Rough figures, taken from calculations and perturbed at random

* alpha-Al2O3, Y incorporated on the Al sublattice paired with Zr incorporated on the Al sublattice: approximate hybrid DFT (HSE06) E_bind for neutral defects (isolated defects minus complex) 0.36 eV
* monoclinic ZrO2 (space group P21/c), Al on Zr's site next to N on O's site: approximate hybrid DFT (HSE06) (remark: the host may rearrange around Al_Zr–N_O(0)) E_bind for Al_{Zr}⁻ + N_{O}⁺ → (Al_{Zr}-N_{O})⁰ (isolated defects minus complex) 1.18 eV
* wurtzite AlN (space group P63mc, No. 186), C incorporated on the N sublattice paired with Mg incorporated on the Al sublattice: approximate hybrid DFT (HSE06) E_bind for neutral defects (isolated defects minus complex) 0.81 eV
* zinc-blende GaP (space group F-43m, No. 216), Cd incorporated on the Ga sublattice paired with S incorporated on the P sublattice: approximate hybrid DFT (HSE06) E_bind for neutral defects (isolated defects minus complex) 3.39 eV
* ferroelectric orthorhombic HfO2, Ti incorporated on the Hf sublattice paired with the Hf vacancy: approximate hybrid DFT (HSE06) (remark: Ti_Hf–v_Hf(-4) may not be converged; Ti_Hf–v_Hf can rearrange into a lower defect; v_Hf(-4) may not be converged; v_Hf can rearrange into a lower defect) E_bind for Ti_{Hf}⁰ + V_{Hf}⁴⁻ → (Ti_{Hf}-V_{Hf})⁴⁻ (isolated defects minus complex) 0.63 eV
* 4H-SiC (space group P63mc), As on Si's site next to Cl on C's site: approximate hybrid DFT (HSE06) E_bind for As_{Si}⁺ + Cl_{C}⁺ → (As_{Si}-Cl_{C})²⁺ (isolated defects minus complex) 0.78 eV
* anatase TiO2 (space group I41/amd, No. 141), Mg incorporated on the Ti sublattice paired with Y incorporated on the Ti sublattice: approximate hybrid DFT (HSE06) E_bind for Mg_{Ti}²⁻ + Y_{Ti}⁻ → (Mg_{Ti}-Y_{Ti})³⁻ (isolated defects minus complex) -0.22 eV
* beta-Ga2O3 (space group C2/m, No. 12), Ge incorporated on the Ga sublattice paired with Ti incorporated on the Ga sublattice: approximate hybrid DFT (HSE06) E_bind for Fermi energy at the conduction band edge (isolated defects minus complex) 0.06 eV
* wurtzite GaN (space group P63mc), Zn on Ga's site next to interstitial F: approximate hybrid DFT (HSE06) (remark: Zn_Ga–F_i can rearrange into a lower defect; F_i can rearrange into a lower defect) E_bind for Zn_{Ga}⁻ + F_{i}⁻ → (Zn_{Ga}-F_{i})²⁻ (isolated defects minus complex) -0.39 eV
* monoclinic InGaZnO4 (space group P2/m, No. 10), Sn incorporated on the Ga sublattice paired with Sn incorporated on the In sublattice, atomically ordered alloy: approximate hybrid DFT (HSE06) E_bind for Fermi energy at mid-gap (isolated defects minus complex) -0.18 eV
* β-Si3N4, Hf incorporated on the Si sublattice paired with P incorporated on the Si sublattice: approximate hybrid DFT (HSE06) E_bind for Hf_{Si}⁰ + P_{Si}⁻ → (Hf_{Si}-P_{Si})⁻ (isolated defects minus complex) 0.62 eV
* HfZrO4 (space group Pc), Ga on Hf's site next to interstitial H, an ordered alloy: approximate hybrid DFT (HSE06) E_bind for Ga_{Hf}⁻ + H_{i}⁻ → (Ga_{Hf}-H_{i})²⁻ (isolated defects minus complex) -0.1 eV
* diamond cubic Si, substitutional Zn dopant paired with a Co interstitial defect: approximate hybrid DFT (HSE06) E_bind for neutral defects (isolated defects minus complex) 1.79 eV
* zinc-blende GaAs (space group F-43m), Ga on As's site next to interstitial H: approximate hybrid DFT (HSE06) E_bind for Ga_{As}²⁻ + H_{i}⁺ → (Ga_{As}-H_{i})⁻ (isolated defects minus complex) 1.67 eV
* rutile SnO2 (space group P42/mnm, No. 136), oxygen divacancy: approximate hybrid DFT (HSE06) E_bind for neutral defects (isolated defects minus complex) 0.71 eV